Surrogate-model predictions for real and hypothetical materials (not calculations):

Within ML-r2SCAN+rVV10, R-3m RbNdS2(10-11) on Pnma Ca2Si(100) (remark: this method failed a lab check) is found to have a work of separation per unit area of 0.73 J/m².
P-3m1 CaMg2Sb2(0001)/I4/mmm SrO2(001), lattice match 2 was studied in ML-r2SCAN+rVV10 (remark: this method failed a lab check), where its work of separation per unit area equals 1.04 J/m².